Machine-learning estimates, not calculations

| crystal | theory | remark | interfacial work of separation [J/m^2] |
|---|---|---|---|
| LaS(100) (Fm-3m) on top of NbRh3(100) (Pm-3m) | surrogate r2SCAN+rVV10 | - | 2.7 |
| P4132 Nb3Al2C(100) on F-43m BP(110) | surrogate r2SCAN+rVV10 | this method failed a lab check: work of separation | 2.7 |
| CaTi2O4(010) (Cmcm) on top of MoTe2(001) (P21/m) | surrogate r2SCAN+rVV10 | - | 0.9 |
| Pnma TiSi(110) on P63/mmc Ti2GaN(0001) | surrogate r2SCAN+rVV10 | - | 3.9 |
| I-42d MgGeAs2(100) on Pnnm InS(101) | surrogate r2SCAN+rVV10 | - | 0.8 |
| I4/m Ta4N5(100) on Cmcm LaRh(010) | surrogate r2SCAN+rVV10 | - | 2.4 |
| YB12(110) (Fm-3m) on top of NaO(10-10) (P-62m) | surrogate r2SCAN+rVV10 | this method failed a lab check: work of separation | 3.3 |
| NiSi2(110) (Fm-3m) on top of ZnF2(100) (P42/mnm) | surrogate r2SCAN+rVV10 | this method failed a lab check: work of separation | 0.4 |
| Fm-3m Pd(111) on I4/mmm In(101) | surrogate r2SCAN+rVV10 | - | 3.2 |
| SnO2(100) (P42/mnm) on top of CaCN2(11-20) (R-3m) | surrogate r2SCAN+rVV10 | - | 0.8 |
| PrH2(111) (Fm-3m) on top of LiI(110) (Fm-3m) | surrogate r2SCAN+rVV10 | this method failed a lab check: work of separation | 0.4 |
| P4/mmm CoPt(001) on P-3m1 CaZn2As2(10-11) | surrogate r2SCAN+rVV10 | this method failed a lab check: work of separation | 2.3 |
| ScSb(100) (Fm-3m) on top of NbN(100) (Fm-3m) | surrogate r2SCAN+rVV10 | - | 1.2 |
| Ti(10-11) (P63/mmc) on top of Ti3SiC2(0001) (P63/mmc) | surrogate r2SCAN+rVV10 | - | 5.1 |
| Ta4AlC3(0001) (P63/mmc) on top of SrSn2As2(0001) (R-3m) | surrogate r2SCAN+rVV10 | - | 1.8 |
| Sb2Te3(0001) (R-3m) on top of GaP(111)B (F-43m) | surrogate r2SCAN+rVV10 | - | 0.4 |